Estimated by a model fitted to DFT

According to surrogate hybrid DFT (HSE06), Br$_{i}$ migration in zinc-blende ZnS in F$\bar{4}$3m (singly negative) has a migration barrier of 0.72 eV.
According to ML-DFT (r2SCAN), P migration by the vacancy mechanism in NiSi2 in Fm-3m (fluorite-type, on Ni's site, paired with a vacancy of Ni) has a migration barrier of 2.7 eV.
At the estimated hybrid DFT (HSE06) level, Fe$_{i}$ migration in silicon (Si) (triply positive) shows a migration barrier of 0.91 eV.
At the surrogate DFT (r2SCAN) level, Ga-vacancy-assisted migration of Ga-site Ca in gallium antimonide (GaSb) (doubly negative) shows a migration barrier of 1.96 eV.
According to ML-estimated hybrid DFT (HSE06), La migration by the interstitial mechanism in CaF2 in Fm-3m (fluorite-type, charge +3) has a migration barrier of 2.2 eV.
At the ML-hybrid DFT (HSE06) level, Ru migration by the interstitial mechanism in ZnSe in F-43m (zinc-blende, charge +2) shows a migration barrier of 1.18 eV.
According to ML-estimated DFT (r2SCAN), Ga-vacancy-assisted migration of Ga-site Re in gallium phosphide (GaP) (singly positive) has a migration barrier of 2.5 eV.
At the ML-predicted DFT (r2SCAN) level, In$_{i}$ migration in zircon-type ZrSiO$_{4}$ in I4$_{1}$/amd (triply positive) shows a migration barrier of 0.36 eV.